Estimated by a model fitted to DFT

| Formula | Method | Remark | Work of separation [J/m²] |
|---|---|---|---|
| tetragonal MoO$_{2}$(001)/cubic TbHg(100) | ML-estimated r2SCAN+rVV10 | - | 3.76 |
| hexagonal Ti$_{5}$Si$_{3}$(10-10)/monoclinic TaSb$_{2}$(001) | ML-estimated r2SCAN+rVV10 | - | 3.5 |
| hexagonal ZrNi$_{3}$(10-10)/tetragonal TiH$_{2}$(101) | ML-estimated r2SCAN+rVV10 | - | 3.23 |
| rhombohedral HgIn(11-20)/cubic MgCu$_{2}$(111) | ML-estimated r2SCAN+rVV10 | - | 2 |
| hexagonal SrAg$_{5}$(0001)/hexagonal Ru(0001) | ML-estimated r2SCAN+rVV10 | - | 2.88 |
| cubic Fe(111)/orthorhombic YGe(010) | ML-estimated r2SCAN+rVV10 | - | 2.9 |
| hexagonal Ti(0001)/hexagonal Y$_{5}$Si$_{3}$(0001) | ML-estimated r2SCAN+rVV10 | - | 3.03 |
| rhombohedral Bi$_{2}$GeTe$_{4}$(0001)/cubic Cs$_{2}$TeCl$_{6}$(111) | ML-estimated r2SCAN+rVV10 | - | 0.21 |
| cubic TiW(100) [bcc (100)]/rhombohedral AgInO$_{2}$(01-12) | ML-estimated r2SCAN+rVV10 | this method failed a lab check: work of separation | 3.56 |
| cubic V$_{3}$Sn(100)/rhombohedral GaF$_{3}$(10-14) | ML-estimated r2SCAN+rVV10 | this method failed a lab check: work of separation | 1.83 |
| trigonal Er$_{2}$O$_{2}$Se(0001)/cubic CaO(100) | ML-estimated r2SCAN+rVV10 | - | 1.01 |
| TiSi$_{2}$(010) (Cmcm)/tetragonal Pt$_{2}$Si(101) | ML-estimated r2SCAN+rVV10 | - | 3.46 |
| tetragonal Co$_{2}$B(101)/monoclinic BiVO$_{4}$(11-1) | ML-estimated r2SCAN+rVV10 | this method failed a lab check: work of separation | 1.27 |
| hexagonal Re(0001)/cubic CaSe(100) | ML-estimated r2SCAN+rVV10 | this method failed a lab check: work of separation | 1.26 |
| hexagonal SrCuAs(11-20)/cubic LiI(111) | ML-estimated r2SCAN+rVV10 | - | 0.78 |
| cubic RbHgF$_{3}$(110)/cubic CdSe(110) | ML-estimated r2SCAN+rVV10 | - | 0.92 |
| tetragonal CrO$_{2}$(101)/tetragonal CuAu(101) | ML-estimated r2SCAN+rVV10 | - | 1.6 |
| tetragonal V$_{5}$Si$_{3}$(100)/rhombohedral IrF$_{3}$(10-11) | ML-estimated r2SCAN+rVV10 | this method failed a lab check: work of separation | 4.52 |
| orthorhombic TiGe$_{2}$(001)/hexagonal AlTi$_{4}$N$_{3}$(0001) | ML-estimated r2SCAN+rVV10 | - | 4.83 |
| monoclinic Ni$_{3}$Sn$_{4}$(001)/rhombohedral PdCoO$_{2}$(01-12) | ML-estimated r2SCAN+rVV10 | - | 1.83 |
| I4/mmm Pt2Si(112) on Pnma Sr2Sn(100) | ML-estimated r2SCAN+rVV10 | this method failed a lab check: work of separation | 2.15 |
| P63/mcm Nb5N6(0001) on P4/mmm TiAl(001) | ML-estimated r2SCAN+rVV10 | - | 2.09 |
| cubic GaSb(110)/tetragonal LaOBr(001) | ML-estimated r2SCAN+rVV10 | - | 0.21 |
| cubic MgAg(110)/cubic ZrRh$_{3}$(110) | ML-estimated r2SCAN+rVV10 | - | 3.25 |